Values estimated by a neural network for known or invented materials

* TlAgTe (Pnma), Fe on Ag's site, in the growth that favours it most: ML-r2SCAN+rVV10 with HSE06 band edges (remark: further charges may be stable) formation energy with Fermi level at valence band top (charge +2) 0.42 eV
* triclinic La5Si2O8(SeO3)3Cl (P-1, No. 2), O antisite on the Cl site, in the growth regime where the defect forms most readily: ML-r2SCAN with HSE06 band edges (remark: further charges may be stable) formation energy with Fermi level at valence band top (charge +2) 0.40 eV
* cubic Mg3ZnTe4 (P-43m, No. 215), vacancy on the Mg sublattice, in the growth regime where the defect forms most readily: ML-r2SCAN+rVV10 with HSE06 band edges (remark: further charges may be stable) formation energy with Fermi level at valence band top (charge +2) 1.34 eV
* stannite Cu2CdGeTe4, Ga incorporated on the Ge sublattice, in the growth regime where the defect forms most readily: ML-r2SCAN+rVV10 with HSE06 band edges (remark: further charges may be stable) formation energy with Fermi level at valence band top (charge +2) 1.55 eV